Crystal  Symmetry  Case  Functional  Remark  Result
ordered BaGa<sub>0.5</sub>Al<sub>1.5</sub>  Pmm2, orthorhombic  -  ML-r2SCAN  -  estimated band gap 0.0 eV
amorphous Co47Fe42Nb11  -  -  ML-r2SCAN  a learned potential made the glass; the modulus is about 15% above a fully relaxed glass's  E 156 GPa
NiSc<sub>2</sub>S<sub>4</sub>  Imma, orthorhombic  -  ML-r²SCANh  -  high-frequency dielectric constant 7.4
RhSbS<sub>4</sub>  C2/m, monoclinic  -  ML-r²SCAN and r²SCAN+rVV10  -  static dielectric constant κ 14
Na3YCl6  P21/c  -  ML-HSE06  -  estimated band gap 6.6 eV
Cs<sub>2</sub>BiAsS<sub>4</sub>  P2<sub>1</sub>/m, monoclinic  -  ML-r2SCAN  -  high-frequency dielectric constant 5.2
InZr4Sb3  P63/mmc  neutral In vacancy, In-rich  ML-r2SCAN  -  formation energy E<sub>f</sub> 2.2 eV
(001)-oriented (H<sub>3</sub>O)CdBr<sub>3</sub> surface  Pnma, orthorhombic  from the bulk band edges  ML-HSE06  -  ionization potential 7.4 eV
Ga<sub>2</sub>O<sub>3</sub>  C2/m, monoclinic  F-for-O substitution, in the growth limit that most favours this defect  ML-r²SCAN with HSE06 band edges  further charges may be stable  defect formation enthalpy with the Fermi energy at midgap -0.9 eV
ErZr<sub>3</sub>As  I4mm, tetragonal  -  ML-r2SCAN  -  bulk modulus B<sub>0</sub> 93 GPa
AgPdCrO<sub>4</sub>  Pnma, orthorhombic  -  ML-r²SCAN+U  without LO-TO splitting  highest optical phonon frequency at Γ 666 cm^-1
Pr<sub>10</sub>Ga<sub>9</sub>Cu<sub>3</sub>Sn<sub>6</sub>Ir<sub>12</sub>  P4/mmm, tetragonal  -  ML-r2SCAN  -  bulk modulus B<sub>0</sub> 118 GPa